Surrogate-model predictions for possibly hypothetical materials (not first-principles results)

β-Al0.5In0.25Ga1.25O3/β-AlIn0.25Ga0.75O3 on β-Al0.75In0.25GaO3(010)
functional: an ML model of a dielectric-dependent hybrid + SOC
remark: this method failed a lab check
valence band offset Ev(β-Al0.5In0.25Ga1.25O3) − Ev(β-AlIn0.25Ga0.75O3): 0.18 eV

YLuO3/Ba0.5Sr0.5HfO3 heterojunction, strained to AgTaO3 (001)
functional: an ML model of a dielectric-dependent hybrid + SOC
remark: this method failed a lab check
valence band offset Ev(YLuO3) − Ev(Ba0.5Sr0.5HfO3): 0.90 eV

La0.5Bi0.5Al0.5Lu0.5O3/KTaO3 heterojunction, strained to AgNbO3 (001)
functional: an ML model of a dielectric-dependent hybrid + SOC
remark: this method failed a lab check
valence band offset Ev(La0.5Bi0.5Al0.5Lu0.5O3) − Ev(KTaO3): 1.11 eV

K0.5Na0.5Ta0.5Nb0.5O3/CaZrO3 heterojunction, strained to SrTiO3 (001)
functional: an ML model of a dielectric-dependent hybrid + SOC
remark: this method failed a lab check
valence band offset Ev(K0.5Na0.5Ta0.5Nb0.5O3) − Ev(CaZrO3): 0.23 eV

β-(Al0.375Ga0.625)2O3/β-AlGaO3 heterojunction, strained to β-Al0.75In0.25GaO3 (−201)
functional: an ML model of a dielectric-dependent hybrid + SOC
remark: this method failed a lab check
valence band offset Ev(β-Al0.75Ga1.25O3) − Ev(β-AlGaO3): 0.07 eV

β-(Al0.625Ga0.375)2O3/β-(Al0.25Ga0.75)2O3 heterojunction, strained to β-Ga2O3 (−201)
functional: an ML model of a dielectric-dependent hybrid + SOC
remark: this method failed a lab check
valence band offset Ev(β-Al1.25Ga0.75O3) − Ev(β-Al0.5Ga1.5O3): -0.24 eV

YAl0.25In0.75O3/K0.5Na0.5SbO3 heterojunction, strained to LaScO3 (001)
functional: an ML model of a dielectric-dependent hybrid + SOC
remark: this method failed a lab check
valence band offset Ev(YAl0.25In0.75O3) − Ev(K0.5Na0.5SbO3): 0.39 eV

PbHf0.25Ti0.75O3/NaSbO3 heterojunction, strained to YAl0.5Sc0.5O3 (001)
functional: an ML model of a dielectric-dependent hybrid + SOC
remark: this method failed a lab check
valence band offset Ev(PbHf0.25Ti0.75O3) − Ev(NaSbO3): 2.06 eV